Estimates for ideal, clean interfaces

BaMg2P2 (0001)/WO3 (001) / ML-estimated r2SCAN+rVV10 / W_sep: 0.76 J m⁻²
CdGeAs2 (100)/GeSe (001) / ML-estimated r2SCAN+rVV10 / W_sep: 0.5 J m⁻²
SnO2 (100)/Sc2Si2O7 (010) / ML-estimated r2SCAN+rVV10 / W_sep: 0.94 J m⁻²
LaSe (100)/rock-salt NbN (100) / ML-estimated r2SCAN+rVV10 / W_sep: 1.24 J m⁻²
V3Sn (111)/MgAl2C2 (0001) / ML-estimated r2SCAN+rVV10 (remark: this method failed a lab check: work of separation) / W_sep: 2.91 J m⁻²
Pd7Se2 (001)/AuZn (110) / ML-estimated r2SCAN+rVV10 / W_sep: 2.23 J m⁻²
Im-3m Fe(110) on P-3m1 MgAl2C2(0001) / ML-estimated r2SCAN+rVV10 (remark: this method failed a lab check: work of separation) / W_sep: 2.36 J m⁻²
Pm-3n V3Sn(100) on Pm-3m AuZn(100) / ML-estimated r2SCAN+rVV10 / W_sep: 2.96 J m⁻²
CaIn2P2 (10-10)/cubic CdS (110) / ML-estimated r2SCAN+rVV10 / W_sep: 0.77 J m⁻²
P6/mmm ThNi2(10-10) on P-42m AgIn5Se8(001) / ML-estimated r2SCAN+rVV10 (remark: this method failed a lab check: work of separation) / W_sep: 1.94 J m⁻²
Al (111)/Rb2O (111) / ML-estimated r2SCAN+rVV10 (remark: this method failed a lab check: work of separation) / W_sep: 0.42 J m⁻²
Nb3Au (111)/GaP (111)A / ML-estimated r2SCAN+rVV10 (remark: this method failed a lab check: work of separation) / W_sep: 3.48 J m⁻²